Estimated by a model fitted to DFT

| crystal | symmetry | system | theory | result |
|---|---|---|---|---|
| beta-Ga2O3 | C2/m | substitutional Mg on the Ga sublattice paired with Mo substituting for Ga | surrogate HSE06 | binding energy (positive if they attract) (Fermi level at mid-gap) 0.84 eV |
| 3C-SiC | - | one Ga atom in place of a host Si atom as a nearest neighbour of a single O atom replacing C | ML-predicted HSE06 | binding energy for all-neutral constituents 3.42 eV |
| wurtzite GaN | P63mc | Li_i interstitial beside tungsten replacing a gallium atom | ML-estimated HSE06 | binding energy (positive if they attract) (between neutral defects) 0.5 eV |
| 2H-MoS2 | P63/mmc | O_S-Cl_i pair | ML-estimated HSE06 | complex binding energy, O_S(0) + Cl_i(+1) → O_S–Cl_i(+1) 0.62 eV |
| silicon | - | interstitial H next to interstitial Ni | ML-predicted HSE06 | binding energy (positive if they attract) (H_i(-1) + Ni_i(0) → H_i–Ni_i(-1)) 0.6 eV |
| hexagonal La2O3 | - | V_La-C_i pair | estimated HSE06 | binding energy associated with v_La(-3) + C_i(+2) → v_La–C_i(-1) 3.08 eV |
| HfZrO4 | Pc | Mn on Hf's site next to Ta on Hf's site, an ordered alloy | ML-HSE06 | binding energy (positive if they attract) (Mn_Hf(-2) + Ta_Hf(+1) → Mn_Hf–Ta_Hf(-1)) 0.5 eV |
| zinc-blende ZnSe | - | chlorine substituting for selenium paired with magnesium replacing a zinc atom | ML-estimated HSE06 | binding energy (positive if they attract) (between neutral defects) 0.25 eV |
| rutile TiO2 | P42/mnm | nearest-neighbor pair of Na at a Ti site and Ga on the O site | ML-HSE06 | binding energy (positive if they attract) (Ga_O(+1) + Na_Ti(-3) → Ga_O–Na_Ti(-2)) 0.61 eV |
| monoclinic ZrO2 | P21/c | O monovacancy adjacent to the Mo-on-Zr substitution | ML-predicted HSE06 | binding energy (positive if they attract) (Mo_Zr(-1) + v_O(0) → Mo_Zr–v_O(-1)) 0.87 eV |
| monoclinic HfO2 | - | C_i-H_i pair | estimated HSE06 | binding energy (positive if they attract) (C_i(0) + H_i(+1) → C_i–H_i(+1)) 0.82 eV |
| Cu2O | Pn-3m | nearest-neighbour configuration of a vacancy left by a missing O atom and Zr substituting for Cu | surrogate HSE06 | binding energy (attraction positive) for Zr_Cu(+1) + v_O(0) → Zr_Cu–v_O(+1) 0.07 eV |